Surrogate-model predictions

| crystal | functional | remark | work of separation [J/m²] |
|---|---|---|---|
| cubic tin telluride (100) grown on tetragonal zirconia(001) | ML-predicted r2SCAN+rVV10 | - | 0.4 |
| hexagonal tungsten carbide (10-10) grown on tetragonal CoPt(001) | ML-predicted r2SCAN+rVV10 | - | 5.02 |
| tetragonal tantalum phosphide (101) grown on tetragonal cobalt distannide (100) | ML-predicted r2SCAN+rVV10 | - | 1.91 |
| vanadium(110)/Nb-terminated niobium diboride (0001) | ML-predicted r2SCAN+rVV10 | this method has passed no lab check, and failed one on pairs that react | 5.35 |
| trigonal hafnium disulfide (0001) grown on rhombohedral antimony triiodide (0001) | ML-predicted r2SCAN+rVV10 | - | 0.2 |
| pyrite-type palladium diantimonide (100) grown on L12 HfIr3(100) | ML-predicted r2SCAN+rVV10 | - | 3.19 |
| tetragonal tin(101) grown on MAX-phase Zr2InN(10-10) | ML-predicted r2SCAN+rVV10 | - | 1.69 |
| monoclinic HgCdO2(11-1) grown on cubic SiGe(110) | ML-predicted r2SCAN+rVV10 | - | 2.18 |